Properties predicted by machine learning for known or invented materials.

formula	symmetry	system	method	remark	formation energy (E$_F$ = E$_g$/2) [eV]
tetragonal ordered Ga$_{0.5}$Al$_{0.5}$As	P$\bar{4}$m2	silver in an interstitial position (Ag$_{\mathrm{i}}$), in the growth regime where the defect forms most readily	ML-r2SCAN+rVV10 with HSE06 band edges	further charges may be stable	2.0
CaP2	P43212	C on P's site, in the growth that favours it most	ML-r2SCAN with HSE06 band edges	further charges may be stable	2.4